Surrogate-model predictions

crystal, functional, remark, ideal work of separation [J/m^2]
BaAg5(11-21) (P6/mmm) with a LaZn(100) (Pm-3m) overlayer, ML-estimated r2SCAN+rVV10, -, 1.94
As2Se3(010) (P21/c) with a Cu2HgGeS4(110) (I-42m) overlayer, ML-estimated r2SCAN+rVV10, -, 0.38
TaN(11-20) (P-6m2) with a LaMg(100) (Pm-3m) overlayer, ML-estimated r2SCAN+rVV10, -, 2.85
Ag(001) on KCl(001) (rock salt structure), ML-estimated r2SCAN+rVV10, this method failed a lab check: a work of adhesion's change between two substrates, 0.36